Task: estimate the ML-r²SCAN result for HoEr3S6 (space group P21/m).
Answer: polaronic electron mass 1.0 mₑ

Q: What does ML-r²SCAN give for Li$_{10}$Al$_{14}$O$_{25}$Cl$_{2}$ (space group F23, no. 196)?
A: The polaronic electron mass is 0.9 mₑ.

Q: What does ML-r²SCAN+rVV10 and r²SCAN give for KLuS2 (space group P63/mmc)?
A: The polaronic electron mass is 0.8 mₑ.

Q: What does ML-r²SCAN give for Ga7As3O18 (space group P21/c)?
A: The polaronic electron mass is 0.37 mₑ.

Task: estimate the ML-r²SCAN result for CsBF4 (space group P-62m).
Answer: polaronic electron mass 2.4 mₑ

Task: estimate the ML-r²SCAN+rVV10 and r²SCAN result for Tl(OH)$_{2}$Br (space group P2$_{1}$/m, no. 11).
Answer: polaronic electron mass 0.6 mₑ

Q: What does ML-r²SCAN+rVV10 and r²SCAN give for CaMg12Te6I2N6 (space group R-3c)?
A: The polaronic electron mass is 0.5 mₑ.

Q: What does ML-r²SCAN give for AgRhS$_{2}$ (space group R$\bar{3}$m, no. 166)?
A: The polaronic electron mass is 0.32 mₑ.

Task: estimate the ML-r²SCAN+rVV10 and r²SCAN result for Tl3VSe4 (space group I-43m).
Answer: polaronic electron mass 2.7 mₑ

Q: What does ML-r²SCAN give for Sr3MoO6 (space group R-3)?
A: The polaronic electron mass is 4 mₑ.

Task: estimate the ML-r²SCAN result for RbH2AsO4 (space group P21).
Answer: polaronic electron mass 1.2 mₑ

Task: estimate the ML-r²SCAN result for BeAl$_{4}$Zn$_{3}$S$_{10}$ (space group P3$_{2}$, no. 145).
Answer: polaronic electron mass 0.36 mₑ